Predictions of a model fitted to DFT (not simulated directly)

When hexagonal CuScO2 (11-20) on a monoclinic Cu2GeSe3 (010) substrate is calculated with ML-r2SCAN+rVV10 with HSE06 band edges, the band offset VBM(film) − VBM(substrate) is -1.20 eV. When tetragonal CaHBr (001) on a cubic Lu2Ti2O7 (110) substrate is calculated with ML-r2SCAN+rVV10 with HSE06 band edges, the band offset VBM(film) − VBM(substrate) is -0.20 eV. When tetragonal ZrSiO4 (110) on a cubic Ge (100) substrate is calculated with ML-r2SCAN+rVV10 with HSE06 band edges, the band offset VBM(film) − VBM(substrate) is -4.81 eV. When orthorhombic CaTiO3 (010) on a trigonal Si3N4 (10-10) substrate, coincidence cell 2 is calculated with ML-r2SCAN+rVV10 with HSE06 band edges, the band offset VBM(film) − VBM(substrate) is -1.54 eV. When C2/c LiTa3O8(010) on R-3c Ga2O3(0001) is calculated with ML-r2SCAN+rVV10 with HSE06 band edges, the band offset VBM(film) − VBM(substrate) is -0.62 eV. We ran ML-r2SCAN+rVV10 with HSE06 band edges on cubic Cu3VS4 (110) on a SiO2 (101) (I-42d) substrate and found that its band offset VBM(film) − VBM(substrate) is 3.70 eV. When monoclinic YTaO4 (001) on a rhombohedral SrCN2 (01-12) substrate is calculated with ML-r2SCAN+rVV10 with HSE06 band edges, the band offset VBM(film) − VBM(substrate) is -1.94 eV. When R-3m CdCN2(01-12) on R-3m Sr3P2O8(01-12) is calculated with ML-r2SCAN+rVV10 with HSE06 band edges, the band offset VBM(film) − VBM(substrate) is 2.05 eV. When Fd-3m CoCr2O4(100) on Ibam Ba2ZnAs2(010) is calculated with ML-r2SCAN+rVV10 with HSE06 band edges, the band offset VBM(film) − VBM(substrate) is -1.87 eV. We ran ML-r2SCAN+rVV10 with HSE06 band edges on rhombohedral Ga2O3 (0001) on a hexagonal GaN (0001)A substrate and found that its band offset VBM(film) − VBM(substrate) is -1.26 eV. We ran ML-r2SCAN+rVV10 with HSE06 band edges on P63/mmc K3P(10-10) on P-3m1 MgI2(0001) and found that its band offset VBM(film) − VBM(substrate) is 3.73 eV. We ran ML-r2SCAN+rVV10 with HSE06 band edges on Fm-3m CaSe(100) on Fm-3m KCl(100) and found that its band offset VBM(film) − VBM(substrate) is 3.11 eV. When F-43m CuBr(110) on P212121 GeF2(101) is calculated with ML-r2SCAN+rVV10 with HSE06 band edges, the band offset VBM(film) − VBM(substrate) is 1.94 eV. We ran ML-r2SCAN+rVV10 with HSE06 band edges on tetragonal HgCdTe2 (112) [zincblende (110)] on a cubic InP (110) substrate and found that its band offset VBM(film) − VBM(substrate) is 0.39 eV. When rhombohedral MgPSe3 (0001) on a tetragonal AgIn5Se8 (001) substrate is calculated with ML-r2SCAN+rVV10 with HSE06 band edges, the band offset VBM(film) − VBM(substrate) is -0.84 eV. When P2/c GdTaO4(010) on Fm-3m GeTe(100) is calculated with ML-r2SCAN+rVV10 with HSE06 band edges (remark: 4f levels left out), the band offset VBM(film) − VBM(substrate) is -4.25 eV.